{"compound": "ZnNi2O3", "space_group": "C2/m", "system": "(10-1) surface", "method": "ML-r2SCAN+U", "E_vac − E_VBM [eV]": 5.11}
{"compound": "Pb2TiSnO6", "space_group": "P4mm, no. 99", "method": "ML-r2SCAN meta-GGA", "static relative permittivity": 84}